## NiAs/Ge(100) interface
ML-r²SCAN with HSE06 band edges results
remark: this method failed a lab check
electron barrier: 0.60 eV

## Y2In/c-BN(110) interface
ML-r²SCAN with HSE06 band edges results
remark: this method failed a lab check
electron barrier: 2.75 eV

## ScGa2/AlAs(001) interface
ML-r²SCAN with HSE06 band edges results
remark: this method failed a lab check
electron barrier: 0.59 eV

## Mo8P5/GaP(100) interface
ML-r²SCAN with HSE06 band edges results
remark: this method failed a lab check
electron barrier: 1.23 eV

## ZrMo2/Ge(110) interface
ML-r²SCAN with HSE06 band edges results
remark: this method failed a lab check
electron barrier: 0.50 eV

## V3Si/CdTe(110) interface
ML-r²SCAN with HSE06 band edges results
remark: this method failed a lab check
electron barrier: -0.02 eV

## Y3Si5/GaN(000-1) interface
ML-r²SCAN with HSE06 band edges results
remark: this method failed a lab check
electron barrier: 0.06 eV

## Pd3B/c-BN(110) interface
ML-r²SCAN with HSE06 band edges results
remark: this method failed a lab check
electron barrier: 2.58 eV

## Ni2In3/3C-SiC(100) interface
ML-r²SCAN with HSE06 band edges results
remark: this method failed a lab check
electron barrier: 0.68 eV

## Pd3Pb on AlGaN2(000-1)
ML-r²SCAN with HSE06 band edges results
remark: this method failed a lab check
electron barrier: 2.91 eV

## Zr2Pd/AlGaN2(10-10) interface
ML-r²SCAN with HSE06 band edges results
remark: this method failed a lab check
electron barrier: 1.48 eV

## ScIn3/c-BN(001) interface
ML-r²SCAN with HSE06 band edges results
remark: this method failed a lab check
electron barrier: 2.99 eV